# Surrogate-model predictions for materials that may not exist (not simulated directly)

Calculations on amorphous 87.6SiO2–7.3Sc2O3–5.1La2O3 (mol%) with an ML model of a learned potential yield a mass per unit volume of 2.72 g cm⁻³. With an ML model of a learned potential, we obtain for amorphous scandium silicon tantalum oxide (Sc$_{0.55}$Si$_{0.35}$Ta$_{0.1}$O$_{1.775}$) a mass per unit volume of 3.76 g cm⁻³. Calculations on amorphous S-Ge-Si (9 at.% Ge and 5 at.% Si, balance S) with an ML model of a learned potential yield a mass per unit volume of 2.03 g cm⁻³. Calculations on amorphous Si-Se-S-Ga (31 at.% Se, 21 at.% S and 4 at.% Ga, balance Si) with an ML model of a learned potential yield a mass per unit volume of 2.86 g cm⁻³. Calculations on amorphous lanthanum yttrium silicon oxide (La$_{0.47}$Y$_{0.37}$Si$_{0.16}$O$_{1.58}$) with an ML model of a learned potential yield a mass per unit volume of 5.30 g cm⁻³. With an ML model of a learned potential, we obtain for amorphous Te-Ge-S-Si (29 at.% Ge, 14 at.% S and 7 at.% Si, balance Te) a mass per unit volume of 4.63 g cm⁻³. Calculations on amorphous S-Se-Ge-As (20 at.% Se, 18 at.% Ge and 11 at.% As, balance S) with an ML model of a learned potential yield a mass per unit volume of 2.92 g cm⁻³. Calculations on amorphous S-Ge-Te (20 at.% Ge and 19 at.% Te, balance S) with an ML model of a learned potential yield a mass per unit volume of 3.17 g cm⁻³. Calculations on amorphous Sb16Ge32Ga8Se44 with an ML model of a learned potential yield a mass per unit volume of 4.98 g cm⁻³. Calculations on amorphous silicon aluminum tantalum oxide (Si$_{0.57}$Al$_{0.3}$Ta$_{0.13}$O$_{1.915}$) with an ML model of a learned potential yield a mass per unit volume of 3.00 g cm⁻³. With an ML model of a learned potential, we obtain for amorphous Sb-Se-Si (30 at.% Se and 14 at.% Si, balance Sb) a mass per unit volume of 5.06 g cm⁻³. Calculations on amorphous S-As (42 at.% As, balance S) with an ML model of a learned potential yield a mass per unit volume of 3.02 g cm⁻³.